Rough figures, taken from calculations and perturbed at random.

[approximate r²SCAN] The relative energy of the most stable configuration found at 3.85 Å separation (q = 0, closest pair set to zero) for C on Si's site next to a vacancy of Si in diamond cubic Si (Fd-3m) is about 0.2 eV.
If approximate r²SCAN is used for the Al_Zr-N_O complex in monoclinic zirconia, the resulting relative energy of the most stable configuration found at 4.05 Å separation (q = -2, closest pair set to zero) is -0.1 eV.
The relative energy of the most stable configuration found at 3.97 Å separation (q = 0, closest pair set to zero) for the Si_As-Si_B complex in c-boron arsenide, according to approximate r²SCAN, is about 0.52 eV.
Going by approximate r²SCAN, the relative energy of the most stable configuration found at 3.56 Å separation (q = +1, closest pair set to zero) for B on C's site next to O on C's site in C (Fd-3m) should be about 2.18 eV.
The approximate r²SCAN data give the relative energy of the most stable configuration found at 4.36 Å separation (q = -1, closest pair set to zero) for the B_Si-C_Si complex in 4H-silicon carbide as about -0.05 eV.
Within approximate r²SCAN, the relative energy of the most stable configuration found at 4.44 Å separation (q = -1, closest pair set to zero) for the P_S-Se_S complex in 2H-molybdenum disulfide (P6_3/mmc) (remark: P_S–Se_S(-1) has its parts in two layers) comes to about -0.16 eV.
At the approximate r²SCAN level, the relative energy of the most stable configuration found at 3.64 Å separation (q = 0, closest pair set to zero) for the F_O-N_O complex in cubic scandium oxide (Ia-3) is 0.0 eV.
The relative energy of the most stable configuration found at 4.98 Å separation (q = 0, closest pair set to zero) obtained with approximate r²SCAN for the F_O-Sc_Hf complex in m-hafnium oxide is 0.10 eV.
Here the relative energy of the most stable configuration found at 5.68 Å separation (q = +2, closest pair set to zero) for the O_As-O_As complex in zinc-blende aluminum arsenide is given by approximate r²SCAN as about 0.3 eV.
As for the Mg_Ti-Va_O complex in rutile (titanium dioxide) (remark: sensitive to the host's soft mode), the relative energy of the most stable configuration found at 4.08 Å separation (q = 0, closest pair set to zero) with approximate r²SCAN comes out at about 0.62 eV.
For the In_Ge-N_Ge complex in diamond-cubic germanium (Fd-3m), the approximate r²SCAN relative energy of the most stable configuration found at 5.68 Å separation (q = 0, closest pair set to zero) is about 1.22 eV.
The relative energy of the most stable configuration found at 4.03 Å separation (q = +1, closest pair set to zero) for the N_O-Va_O complex in monoclinic hafnium oxide, according to approximate r²SCAN, is 0.19 eV.
The approximate r²SCAN data give the relative energy of the most stable configuration found at 4.71 Å separation (q = +1, closest pair set to zero) for N on Ge's site next to Sn on Ge's site in diamond-cubic Ge (Fd-3m) as about 0.66 eV.
In the case of the F_O-Hf_Zr complex in monoclinic zirconia (P2_1/c), the relative energy of the most stable configuration found at 4.31 Å separation (q = +1, closest pair set to zero) from approximate r²SCAN is 0.10 eV.
